Calculated results with some random noise added

β-Ga2O3, S-on-O substitution immediately neighbouring Si occupying one Ga site / approximate HSE06 / binding energy in the neutral charge state: -0.27 eV
ferroelectric orthorhombic HfO2, first-neighbour pair formed by Sr on the Hf sublattice and Y substituting for Hf / approximate HSE06 / binding energy (positive if they attract) (Fermi level at mid-gap): -0.29 eV
low quartz (SiO2), aluminum replacing a silicon atom paired with zirconium at a silicon site / approximate HSE06 (remark: the host may rearrange around Al_Si–Zr_Si(+1)) / energy released by the reaction Al_Si(+1) + Zr_Si(0) → Al_Si–Zr_Si(+1): -0.36 eV
wurtzite AlN, Zr on the Al site paired with a N atom at an interstitial site / approximate HSE06 / binding energy (positive if they attract) (Zr_Al(-1) + N_i(-1) → Zr_Al–N_i(-2)): 2.75 eV
A-La2O3, Hf_La-V_O complex / approximate HSE06 / binding energy (Fermi level at mid-gap): 0.66 eV
Si2N2O (Cmc21), complex of a C_N substitution and a H_i interstitial / approximate HSE06 / equilibrium binding energy at the valence band's top: -0.06 eV
crystalline InGaZnO4, with Ga and Zn ordered in rows, Zn substituting for Ga next to one H atom in an interstitial position / approximate HSE06 / binding energy associated with Zn_Ga(-1) + H_i(+1) → Zn_Ga–H_i(0): 0.36 eV
cubic diamond (C), nearest-neighbor pair of Sn on the C site and an As atom occupying a C site / approximate HSE06 (remark: As_C–Sn_C(0) may not be converged) / binding energy for As_C(0) + Sn_C(0) → As_C–Sn_C(0): -2.08 eV
rhombohedral LaAlO3, complex of Hf at a site normally held by Al and the N-on-O substitution at nearest-neighbour separation / approximate HSE06 / binding energy at E_F = the conduction band's bottom: 0.42 eV
monoclinic ZrO2, Ca on Zr's site next to Sc on Zr's site / approximate HSE06 (remark: the host may rearrange around Ca_Zr–Sc_Zr(0); the host may rearrange around Ca_Zr(0)) / reaction energy gain for Ca_Zr(0) + Sc_Zr(0) → Ca_Zr–Sc_Zr(0): 1.04 eV
4H-SiC, B_Si substitution next to O substituting for C / approximate HSE06 / binding energy at E_F = mid-gap: 2.56 eV
zinc-blende GaAs, extra H atom between lattice sites with the In_Ga substitutional defect as its nearest neighbour / approximate HSE06 / neutral-state association energy: 0.27 eV
wurtzite GaN, C on N's site next to Si on Ga's site / approximate HSE06 / pair binding energy for a Fermi level at mid-gap: 0.94 eV
zinc-blende GaP, nearest-neighbor pair of Te at a P site and O substituting for P / approximate HSE06 (remark: the host may rearrange around O_P–Te_P(0)) / binding energy (positive if they attract) (between neutral defects): 1.72 eV
tetragonal SrTiO3, one F atom in place of a host O atom directly beside a vacancy on the O sublattice / approximate HSE06 (remark: sensitive to the host's soft mode; the perfect host can distort, which the reference lacks) / complex binding energy with E_F at mid-gap: -0.12 eV
bulk hexagonal BN, Mg occupying one B site with the V_B defect as its nearest neighbour / approximate HSE06 (remark: Mg_B–v_B(-2) may not be converged; Mg_B–v_B can rearrange into a lower defect; v_B can rearrange into a lower defect) / binding energy of the pair in charge state -2: 1.72 eV
diamond-cubic Ge, nearest-neighbor pair of S replacing a Ge atom and a N atom occupying a Ge site / approximate HSE06 / complex binding energy, N_Ge(0) + S_Ge(+1) → N_Ge–S_Ge(+1): 2.38 eV
HfZrO4 (Pc), Ta on the Hf site beside a F atom occupying an O site, an ordered alloy / approximate HSE06 / binding energy (positive if they attract) (F_O(+1) + Ta_Hf(0) → F_O–Ta_Hf(+1)): -0.2 eV
bulk 2H-MoS2, Se at a S site paired with a V_S vacancy / approximate HSE06 (remark: Se_S–v_S(-1) has its parts in two layers) / binding energy of the complex formed via Se_S(0) + v_S(-1) → Se_S–v_S(-1): -0.11 eV
rutile TiO2, Al on Ti's site next to a vacancy of O / approximate HSE06 (remark: sensitive to the host's soft mode) / pair binding energy for a Fermi level at the host's own trapped hole's level: 0.07 eV
α-Al2O3, complex of a Ti_Al substitution and a H atom at an interstitial site / approximate HSE06 / Fermi-level-dependent binding energy at mid-gap: 0.13 eV
ZrSiO4 (I41/amd), interstitial H next to interstitial H / approximate HSE06 / pair binding energy (H_i(-1) + H_i(-1) → H_i–H_i(-2)): -0.76 eV
silicon, substitutional Au on the Si site paired with one Se atom in place of a host Si atom at nearest-neighbour distance / approximate HSE06 / stabilization energy of the pair in Au_Si(0) + Se_Si(+1) → Au_Si–Se_Si(+1): 1.97 eV
rock-salt MgO, nearest-neighbor pair of Ti replacing a Mg atom and F substituting for O / approximate HSE06 / neutral-state association energy: 0.42 eV
ZB InP, Mg on the In sublattice directly beside the Cd-on-In substitution / approximate HSE06 / binding energy for Cd_In(-1) + Mg_In(-1) + h⁺ → Cd_In–Mg_In(-1): 0.06 eV